* BGaO3 (C2/c): ML-r2SCAN meta-GGA estimated least direct gap 4.91 eV